Estimated by a model fitted to DFT

* monoclinic HfO2 in P21/c, Ti on the Hf site paired with a Cu atom at an interstitial site: estimated HSE06 (remark: shallow levels aren't counted) (0/-1) level measured from the valence band maximum 4.95 eV
* α-quartz SiO2, vacancy of O next to interstitial C: ML-predicted HSE06 (remark: shallow levels aren't counted) -1/-2 level relative to the VBM 6.8 eV
* β-Si3N4 in P63/m, nearest-neighbour configuration of substitutional Nb on the Si site and the S_N substitutional defect: surrogate HSE06 (remark: shallow levels aren't counted) 0/-1 charge-state transition energy above the VBM 4.71 eV
* wurtzite BeO in P63mc, Si_Be-Sr_Be pair: estimated HSE06 (remark: shallow levels aren't counted) transition level above valence band (0/-2) 8.17 eV
* fluorite CaF2, Ta_Ca substitution next to a fluorine interstitial: surrogate HSE06 (remark: shallow levels aren't counted) -1/-2 level, VBM-referenced 8.9 eV
* α-Al2O3, nearest-neighbor pair of a missing Al atom and Se in place of one O atom: estimated HSE06 (remark: shallow levels aren't counted) ε(+4/+3) − E_V 0.04 eV
* wurtzite GaN, N interstitial beside Sb in place of one Ga atom: ML-predicted HSE06 (remark: shallow levels aren't counted) thermodynamic +3/+2 level above the valence band 0.51 eV
* 4H-SiC, Pt_Si-Sn_C pair: estimated HSE06 (remark: shallow levels aren't counted) ε(-1/-2) − E_V 2.62 eV